| formula | space group | system | theory | remark | result |
|---|---|---|---|---|---|
| rubidium hexatitanate | No. 12 | - | ML-r²SCANh | - | εs 29.6 |
| InAsSb (25% Sb)/AlGaSb (75% Al) heterostructure on GaSb(001) | - | - | ML-HSE06+SOC | this method failed a lab check | electron barrier from InAs0.75Sb0.25 into Al0.75Ga0.25Sb 1.33 eV |
| ruthenium aluminide (110)/thorium monotelluride (110) interface | - | - | ML-r²SCAN+rVV10 | this method failed a lab check | ideal work of separation (W_sep) 2.93 J/m² |
| MgGa2 on a β-Ga2O3(001) substrate | - | - | ML-r²SCAN with HSE06 band edges | this method failed a lab check | n-type Schottky barrier height 0.09 eV |
| Ni3Se (112) | No. 63 | - | an ML model of the study of adsorption in HSE06+D4 (starting from r²SCAN's structures) | - | ΔE_H* (HSE06+D4) -0.65 eV |
| LaZr2ScAg2Te8 | No. 74 | - | ML-DFT (r2SCAN) | without LO-TO splitting | ω_max(Γ) 219 cm⁻¹ |
| Ga4Ge9P10Se3 | No. 131 | - | ML-r²SCAN+rVV10 | - | estimated band-gap energy 0.05 eV |
| KLiThSe3 (010) | No. 63 | from the bulk band edges | ML-hybrid DFT (HSE06) | - | IP 4.31 eV |